1. TiTe/GaP(001) Schottky contact: ML-r2SCAN interface energy 0.22 J/m²
2. PtGa2/Si(001) Schottky contact: ML-r2SCAN interface energy 0.76 J/m²
3. TaB2/SiGe(001) Schottky contact: ML-r2SCAN interface energy 1.38 J/m²
4. ScAs/BP(110) Schottky contact: ML-r2SCAN interface energy 1.72 J/m²
5. HfNi2Ga/Ga2AsSb(110) Schottky contact: ML-r2SCAN interface energy 0.62 J/m²
6. LaNi3 on Ge(111): ML-r2SCAN interface energy -0.98 J/m²
7. ErAs/CdZnTe2(110) Schottky contact: ML-r2SCAN interface energy 0.30 J/m²
8. Ba/InGaP2(001) Schottky contact: ML-r2SCAN interface energy -2.19 J/m²
9. Ru2B3 on H-terminated diamond(001): ML-r2SCAN interface energy 2.58 J/m²
10. ZrNi/Cd2SeTe(110) Schottky contact: ML-r2SCAN interface energy 0.06 J/m²
11. ZrZn2/AlGaN2(0001) Schottky contact: ML-r2SCAN interface energy -0.47 J/m²
12. Ni4B3 on Ga2AsP(001): ML-r2SCAN interface energy 1.25 J/m²
13. TiS/AlGaN2(0001) Schottky contact: ML-r2SCAN interface energy -0.13 J/m²
14. ScPd on InP(110): ML-r2SCAN interface energy -0.32 J/m²
15. Hf3Si2/6H-SiC(000-1) Schottky contact: ML-r2SCAN interface energy 1.84 J/m²
16. Os on 6H-SiC(000-1): ML-r2SCAN interface energy 2.02 J/m²
17. Ir2P/GaN(0001) Schottky contact: ML-r2SCAN interface energy 1.39 J/m²
18. TiNi2Ga/Si(001) Schottky contact, with interfacial Ba: ML-r2SCAN interface energy 0.41 J/m²
19. Pt3Sn/c-BN(001) Schottky contact: ML-r2SCAN interface energy 4.44 J/m²
20. TaNi3/Si(110) Schottky contact, with interfacial Se: ML-r2SCAN interface energy 0.33 J/m²
21. HfMo2/3C-SiC(001) Schottky contact: ML-r2SCAN interface energy 1.72 J/m²
22. WIr on c-BN(001): ML-r2SCAN interface energy 4.41 J/m²
23. ZrIr2/AlGaSb2(001) Schottky contact: ML-r2SCAN interface energy 0.73 J/m²
24. Na/H-terminated diamond(001) Schottky contact: ML-r2SCAN interface energy 0.50 J/m²